A fitted model's guesses for real and hypothetical materials (not simulated directly)

Calculations on amorphous Sn60Si31Ti9 oxide with ML-r²SCAN+rVV10 (remark: a learned potential made the glass) yield a density of 4.9 g/cm³.
Calculations on PdFeF6 [P-3] with ML-HSE06 yield an estimated band gap of 2.3 eV.
Calculations on BaMg5P4 [P-3m1] with ML-r²SCAN+rVV10 yield a shear modulus of 32 GPa.
Calculations on BaGdMoAu2BrO8 [C2/m] with ML-r²SCAN and HSE06 yield a static dielectric constant of 12.
Calculations on a β-Al0.75Ga1.25O3/β-Al0.25In0.5Ga1.25O3 heterostructure, (−201) orientation, at the in-plane lattice constant of β-Al1.25In0.5Ga0.25O3 with an ML model of a dielectric-dependent hybrid + SOC (remark: this method failed a lab check) yield an electron barrier from the first layer into the second of -0.5 eV.
With ML-r2SCAN, we obtain for the (110) surface of TiNb2C3 [Immm] an adsorption energy of F by r2SCAN of -1.2 eV.
With ML-r²SCAN+rVV10, we obtain for Pm-3m TiIr3(100) on P42/mnm TiO2(100), fit 3 (remark: this method failed a lab check) a work of separation of 2.2 J/m².
Calculations on Y3VPd11Pb3 [Cmmm] with ML-r2SCAN yield a bulk modulus of 109 GPa.